Surrogate-model predictions

1. monoclinic HfZrO4 (hafnium zirconate) in Pc, #7, Mg_Hf–Zr_i complex, ordered alloy: ML-HSE06 (remark: shallow levels aren't counted) (+3/+2) charge transition level above the VBM 0.13 eV
2. 2H-WSe2 in P63/mmc, Be on W's site next to Cl on Se's site: ML-HSE06 E_bind for Be_W′′ + Cl_Se^{•} -> (Be_W-Cl_Se)′ (energy released on pairing) 1.63 eV
3. bixbyite indium sesquioxide, Ge_In–Te_O complex: ML-estimated HSE06 E_bind for Ge_In^{•} + Te_O^{••••} -> (Ge_In-Te_O)^{•••••} (energy released on pairing) -0.45 eV
4. beta-trisilicon tetranitride, Si_N–Fe_i complex: ML-estimated HSE06 E_bind for Si_N′ + Fe_i′ -> (Si_N-Fe_i)′′ (energy released on pairing) 0.82 eV
5. cubic SiC (carborundum) in F-43m, #216, interstitial Nb (Nb_i) diffusion, 3C, q = +1: ML-predicted r2SCAN migration barrier 1.67 eV
6. GaN (gallium(III) nitride), Y_Ga–V_Ga complex: ML-HSE06 E_bind for n-type limit, E_F = E_c (energy released on pairing) 0.57 eV
7. quartz (silicon dioxide) in P3221, #154, C_O–Nb_Si complex: ML-HSE06 (remark: shallow levels aren't counted) (+1/0) charge transition level above the VBM 2.83 eV
8. anatase titania in I41/amd, #141, S_O–Li_i complex: ML-HSE06 (remark: shallow levels aren't counted) (+7/+5) charge transition level above the VBM 1.7 eV
9. GaP (gallium(III) phosphide), Na_Ga–Ni_i complex: ML-estimated HSE06 E_bind for Na_Ga′′ + Ni_i^{•} -> (Na_Ga-Ni_i)′ (energy released on pairing) 1.23 eV
10. GeO2 in P42/mnm, Cr migration by the interstitial mechanism, rutile, charge +1: ML-estimated HSE06 migration barrier 0.52 eV
11. cubic ZrN (zirconium mononitride) in Fm-3m, #225, vacancy-assisted diffusion of substitutional Te on Zr sites, rock-salt: estimated r2SCAN migration barrier 3.72 eV
12. zinc-blende boron nitride, Se_N–Cl_i complex: ML-HSE06 E_bind for Se_N^{•} + Cl_i^{•} -> (Se_N-Cl_i)^{••} (energy released on pairing) -0.86 eV
13. Si2N2O in Cmc21, O on N's site next to interstitial Ni: surrogate HSE06 (remark: shallow levels aren't counted) (+2/+1) charge transition level above the VBM 0.79 eV
14. monoclinic Al2O3 (aluminium oxide) in C2/m, #12, interstitial Fe (Fe_i) diffusion, θ-phase, q = +2: ML-estimated r2SCAN migration barrier 0.58 eV
15. cubic CaF2 (calcium difluoride) in Fm-3m, #225, interstitial Ge (Ge_i) diffusion, fluorite-type, q = +4: surrogate r2SCAN migration barrier 2.65 eV
16. Ge (germanium), Co_i–Na_i complex: ML-HSE06 (remark: shallow levels aren't counted) (+2/0) charge transition level above the VBM 0.65 eV